## NaNp<sub>2</sub>Cl<sub>8</sub> [P-1]
ML-r2SCAN+rVV10 results
energy of formation: -2.3 eV per atom

## cobalt triphosphide(100) surface [Pnma]
ML-DFT (r2SCAN) results
surface energy: 1.3 J/m²

## WNiPt<sub>3</sub>(10-1) surface [C2/c]
ML-DFT (r2SCAN) results
surface energy: 2.3 J/m²

## amorphous Co<sub>55</sub>Fe<sub>23</sub>Si<sub>12</sub>Zr<sub>10</sub>
ML-DFT (r2SCAN) results
remark: a learned potential made the glass; the modulus is about 15% above a fully relaxed glass's
Young's modulus: 152 GPa